The Br_Se defect in B2BaSe6 (Cmce, No. 64) was studied in ML-HSE06 (remark: further charges may be stable), where its (-/0) acceptor level above the valence band equals 1.13 eV.